Machine-learning estimates, not calculations

When vacancy-assisted Cl on O sites (with V_O), q = -1 in α-Al2O3 is calculated with surrogate r2SCAN, the kinetic barrier to long-range diffusion is 5.27 eV.
When cadmium migration by the vacancy mechanism in HfO2 in Pca21 (polar orthorhombic, on Hf's site, paired with a vacancy of Hf, charge -6) is calculated with surrogate HSE06, the kinetic barrier to long-range diffusion is 2.37 eV.
We ran surrogate HSE06 on Ta in interstitial configuration in the +3 charge state in 3C-SiC and found that its migration barrier is 2.11 eV.